{"compound": "GeSe", "space_group": "Imm2", "method": "ML-r²SCAN+rVV10 and r²SCAN", "electron-polaron mass m_pol [m0]": 0.296}
{"compound": "SbO(PO4)", "space_group": "C2/c", "method": "ML-r2SCAN meta-GGA", "electron-polaron mass m_pol [m0]": 0.82}
{"compound": "MgCa2Li4Ge2N6", "space_group": "C2/m", "method": "ML-r2SCAN meta-GGA", "electron-polaron mass m_pol [m0]": 0.49}
{"compound": "ordered Na2Hf0.5Ti0.5UN4", "space_group": "Pmna", "method": "ML-r2SCAN meta-GGA", "electron-polaron mass m_pol [m0]": 2.82}
{"compound": "InBa2SbO6", "space_group": "R-3", "method": "ML-r2SCAN meta-GGA", "electron-polaron mass m_pol [m0]": 0.320}
{"compound": "Zn2CaO3", "space_group": "Immm", "method": "ML-r2SCAN meta-GGA", "electron-polaron mass m_pol [m0]": 0.41}
{"compound": "Si4MgO9", "space_group": "P2/c", "method": "ML-r2SCAN meta-GGA", "electron-polaron mass m_pol [m0]": 0.74}
{"compound": "Sc2Na3SbTe6", "space_group": "C2/m", "method": "ML-r²SCAN+rVV10 and r²SCAN", "electron-polaron mass m_pol [m0]": 1.35}
{"compound": "ordered In0.875Al0.125P", "space_group": "F-43m", "method": "ML-r2SCAN meta-GGA", "electron-polaron mass m_pol [m0]": 0.099}
{"compound": "Mg6AsP3", "space_group": "R3", "method": "ML-r²SCAN+rVV10 and r²SCAN", "electron-polaron mass m_pol [m0]": 0.364}
{"compound": "CuSiTe", "space_group": "Pc", "method": "ML-r²SCAN+rVV10 and r²SCAN", "electron-polaron mass m_pol [m0]": 0.371}
{"compound": "GaHo3O6", "space_group": "R-3", "method": "ML-r2SCAN meta-GGA", "electron-polaron mass m_pol [m0]": 0.56}
{"compound": "TaRa2Li3P4", "space_group": "C2/c", "method": "ML-r2SCAN meta-GGA", "electron-polaron mass m_pol [m0]": 1.27}
{"compound": "Tb4N2S3", "space_group": "C2/m", "method": "ML-r2SCAN meta-GGA", "electron-polaron mass m_pol [m0]": 1.44}
{"compound": "Li4Ca2ZnSi2N6", "space_group": "C2/m", "method": "ML-r2SCAN meta-GGA", "electron-polaron mass m_pol [m0]": 1.18}
{"compound": "ScInGe2O7", "space_group": "C2", "method": "ML-r2SCAN meta-GGA", "electron-polaron mass m_pol [m0]": 0.55}
{"compound": "Li2P2Se6", "space_group": "C2/m", "method": "ML-r²SCAN+rVV10 and r²SCAN", "electron-polaron mass m_pol [m0]": 0.75}
{"compound": "YAl2N3", "space_group": "Cc", "method": "ML-r2SCAN meta-GGA", "electron-polaron mass m_pol [m0]": 0.69}
{"compound": "ordered Si0.125Ge0.875PdSeS2", "space_group": "P-1", "method": "ML-r²SCAN+rVV10 and r²SCAN", "electron-polaron mass m_pol [m0]": 0.65}
{"compound": "Mg3P2O8", "space_group": "P21/c", "method": "ML-r2SCAN meta-GGA", "electron-polaron mass m_pol [m0]": 0.76}
{"compound": "GaInCdSe2S2", "space_group": "C2", "method": "ML-r2SCAN meta-GGA", "electron-polaron mass m_pol [m0]": 0.209}
{"compound": "BiSr2SbO6", "space_group": "R-3", "method": "ML-r2SCAN meta-GGA", "electron-polaron mass m_pol [m0]": 0.60}
{"compound": "TbLiS2", "space_group": "R-3m", "method": "ML-r2SCAN meta-GGA", "electron-polaron mass m_pol [m0]": 0.68}
{"compound": "C4H8CdO6", "space_group": "P21/c", "method": "ML-r2SCAN meta-GGA", "electron-polaron mass m_pol [m0]": 3.39}